Within ML-r2SCAN+rVV10, glassy H0.53Si0.4O0.07 (mass density 1.896 g cm⁻³) (remark: a learned potential made the glass) is found to have an energy of formation of -0.20 eV atom⁻¹. Within ML-r2SCAN+rVV10, glassy S0.46Ge0.29Sb0.22As0.03 (remark: a learned potential made the glass) is found to have an energy of formation of -0.13 eV atom⁻¹. glassy silicon lanthanum aluminum oxynitride (La/(Si+La+Al) = 0.29, Al/(Si+La+Al) = 0.23, N/(N+O) = 0.83) was studied in ML-r2SCAN+rVV10 (remark: a learned potential made the glass), where its energy of formation equals -1.69 eV atom⁻¹. glassy Ta0.55H0.28O0.12N0.05 (mass density 2.115 g cm⁻³) was studied in ML-r2SCAN+rVV10 (remark: a learned potential made the glass), where its energy of formation equals -0.56 eV atom⁻¹. glassy gallium phosphorus zirconium oxynitride (P/(Ga+P+Zr) = 0.37, Zr/(Ga+P+Zr) = 0.13, N/(N+O) = 0.33) was studied in ML-r2SCAN+rVV10 (remark: a learned potential made the glass), where its energy of formation equals -1.91 eV atom⁻¹. Within ML-r2SCAN meta-GGA, melt-quenched amorphous W0.65Fe0.35 (remark: a learned potential made the glass) is found to have an energy of formation of 0.38 eV atom⁻¹. Within ML-r2SCAN+rVV10, glassy Se0.41P0.4Sn0.19 (remark: a learned potential made the glass) is found to have an energy of formation of -0.11 eV atom⁻¹. Within ML-r2SCAN+rVV10, glassy aluminum yttrium strontium oxynitride (Y/(Al+Y+Sr) = 0.32, Sr/(Al+Y+Sr) = 0.12, N/(N+O) = 0.12) (remark: a learned potential made the glass) is found to have an energy of formation of -3.18 eV atom⁻¹. Within ML-r2SCAN+rVV10, glassy B0.59Si0.3Sr0.11O1.59 (remark: a learned potential made the glass) is found to have an energy of formation of -2.77 eV atom⁻¹. Within ML-r2SCAN+rVV10, amorphous Pb50Ti33Nb17 oxide (remark: a learned potential made the glass) is found to have an energy of formation of -2.44 eV atom⁻¹. glassy Ta0.74Ba0.1Zn0.09Hf0.07O2.18 was studied in ML-r2SCAN+rVV10 (remark: a learned potential made the glass), where its energy of formation equals -3.05 eV atom⁻¹. amorphous Co52B37Si11 was studied in ML-r2SCAN meta-GGA (remark: a learned potential made the glass), where its energy of formation equals -0.09 eV atom⁻¹. amorphous Bi47Si31Zr22 oxide was studied in ML-r2SCAN+rVV10 (remark: a learned potential made the glass), where its energy of formation equals -2.44 eV atom⁻¹. Within ML-r2SCAN+rVV10, amorphous Si48Pd19Zn17K16 oxide (remark: a learned potential made the glass) is found to have an energy of formation of -2.40 eV atom⁻¹. Within ML-r2SCAN+rVV10, amorphous Sb29Ge20Se47Te4 (remark: a learned potential made the glass) is found to have an energy of formation of -0.11 eV atom⁻¹. Within ML-r2SCAN+rVV10, amorphous Si80Ta20 oxynitride with 31% N (remark: a learned potential made the glass) is found to have an energy of formation of -2.29 eV atom⁻¹.